Machine-learning estimates, not calculations

At the ML-estimated HSE06 level, Vac(Si)-mediated Fe(Si) diffusion in silicon (doubly negative) shows a migration barrier of 1.61 eV.
According to ML-HSE06, a zirconium–niobium defect pair (Zr(Si)–Nb(Si)) in alpha-quartz silica (remark: shallow levels aren't counted) has a (+/0) defect level above the top of the valence band of 4.46 eV.
At the estimated HSE06 level, a nitrogen–beryllium defect pair (Nᵢ–Be(Ga)) in gallium nitride shows an association energy (Be(Ga)[-] + Nᵢ[+] ⇌ (Be(Ga)-Nᵢ)[0], energy released on pairing) of 1.59 eV.
According to ML-estimated HSE06, a potassium–tungsten defect pair (Kᵢ–W(Hf)) in o-hafnia (Pca2₁) has an association energy (W(Hf)[3-] + Kᵢ[+] ⇌ (W(Hf)-Kᵢ)[2-], energy released on pairing) of 1.24 eV.
According to estimated HSE06, Pd on C's site next to Sc on Si's site in 4H-SiC (P63mc) (remark: shallow levels aren't counted) has a (+/0) defect level above the top of the valence band of 1.09 eV.
According to estimated HSE06, a magnesium–arsenic defect pair (Mg(Al)–As(O)) in α-aluminum oxide (remark: shallow levels aren't counted) has a (2+/+) defect level above the top of the valence band of 2.06 eV.
At the ML-predicted HSE06 level, W on Zr's site next to Zn on Zr's site in monoclinic ZrO2 (P21/c) (remark: shallow levels aren't counted) shows a (+/0) defect level above the top of the valence band of 0.84 eV.
According to surrogate HSE06, Fe on Ga's site next to Te on O's site in β-Ga2O3 (C2/m) has an association energy (Fe(Ga)[+] + Te(O)[4+] ⇌ (Fe(Ga)-Te(O))[5+], energy released on pairing) of 0.32 eV.
According to estimated r²SCAN, Vac(C)-mediated Pd(C) diffusion in cubic carbon (Fd3̄m) (diamond-cubic, singly negative) has a migration barrier of 7.98 eV.